Learned estimates of DFT results for known or invented materials:

[ML-r2SCAN+rVV10] Au(001) bonded to WSi-ended W5Si3(110) (remark: this method failed a lab check): work of separation (WoS) = 3.44 J/m²
[ML-HSE06 + spin-orbit coupling] CdSeTe (Te fraction 0.5)/InAs heterostructure grown on InAs0.75P0.25(001) (remark: this method failed a lab check): hole barrier from the first layer into the second layer = -0.20 eV
[ML-r2SCAN+rVV10] Bi3Ga3In9Mg4O in P-1, no. 2: bulk modulus B0 = 44.5 GPa
[ML-r²SCAN] Al2C6HfZr7 in P63/mmc, no. 194: Drude plasma frequency = 3.02 eV
[ML-r2SCAN+rVV10 with HSE06 band edges] NiAl(110) on CaWO4(001) (scheelite structure): ΦBn = 1.07 eV
[ML-r²SCAN] HO8Se2Tl3 in C2/m, no. 12: shear modulus G = 8.8 GPa
[ML-r2SCAN+rVV10] a-(TiO2)0.563(Nb2O5)0.198(SrO)0.24 (remark: a learned potential made the glass): mass density = 4.32 g/cm3
[ML-r2SCAN+rVV10] Ba2C3Mn2 in C2/m, no. 12: bulk modulus B0 = 72 GPa
[ML-r2SCAN with HSE06 band edges] InGaAs2(001)–Nb5Si3 interface (remark: this method failed a lab check): ΦBn = -0.06 eV
[ML-r2SCAN with HSE06 band edges] Cd2SeTe(110)–Pd2B interface (remark: this method failed a lab check): ΦBn = -0.02 eV
[ML-r2SCAN with HSE06 band edges] Ag2ErSe4Tb in Cmm2, no. 35, Si dopant on an Er site (Si_Er) (remark: further charges may be stable; 4f levels left out): (1+/0) thermodynamic transition level above the valence band edge = 0.74 eV
[ML-r2SCAN with HSE06's shift] amorphous Ta50Ba50 oxide (remark: a learned potential made the glass; this method failed a lab check): estimated optical gap E_opt from Tauc extrapolation = 5.26 eV
[ML-r2SCAN with HSE06 band edges] Al2Cu2Se3Te in C2, no. 5, Rh dopant on a Se site (Rh_Se) (remark: further charges may be stable): (0/1−) thermodynamic transition level above the valence band edge = 0.98 eV
[ML-r2SCAN+rVV10 with HSE06 band edges] KF(100)/ZnTiO3(0001): hole barrier from the film into the substrate = -1.87 eV
[ML-r2SCAN+rVV10] LaRu2(111)/TiN(100) (remark: this method failed a lab check): work of interfacial separation = 1.98 J/m²
[ML-r2SCAN+rVV10] KMoRbS4 in P21/m, no. 11, neutral vacancy on the Rb sublattice (V_Rb), under rubidium-rich conditions: formation enthalpy = 4.41 eV
[ML-r²SCAN] InV/a-HfSiO4 interface (remark: a learned potential made the glass; this method failed a lab check): effective work function = 4.27 eV
[ML-r²SCAN] Be15Hf9Pt8Tl3V in R-3m, no. 166: resistivity ρ at 300 K = 46.3 micro-ohm cm
[ML-DD-RSH-CAM] Ba2O7Ta2 in Fd-3m, no. 227, Ta self-interstitial (Ta_i) (remark: further charges may be stable): (1+/0) thermodynamic transition level above the valence band edge = 4.33 eV
[ML-r²SCAN] H9LaSr3 in Pmma, no. 51: CBM effective mass = 0.93 m₀
[ML-r2SCAN+rVV10] Rh(001) on V2C(110) (ζ-Fe2N structure) (remark: this method failed a lab check): work of separation (WoS) = 5.30 J/m²
[ML-r²SCAN] Ga5O12Sc3 in P63/mmc, no. 194: orientation-averaged linear expansion coefficient α(300 K) = 6.3 10⁻⁶/K
[ML-r2SCAN+rVV10] AsLiNa2Se4 in I-4, no. 82: bulk modulus B0 = 23.1 GPa
[ML-r2SCAN+rVV10] SrCl2(110)/SiO2(110) (I-42d) (remark: this method failed a lab check): work of interfacial separation = 1.33 J/m²